At the ML-r2SCAN level, BFePd6 (space group No. 123) shows an interband part of Im ε(ω) at a photon energy of 0.75 eV of 51. According to ML-r2SCAN, Zr3Mn (space group P-4m2) has an interband part of Im ε(ω) at a photon energy of 0.75 eV of 66. At the ML-r2SCAN level, Ca2Pd2Ge (space group No. 71) shows an interband part of Im ε(ω) at a photon energy of 0.75 eV of 22. At the ML-r2SCAN level, Ti3Rh5Zn6 (space group No. 71) shows an interband part of Im ε(ω) at a photon energy of 0.75 eV of 45.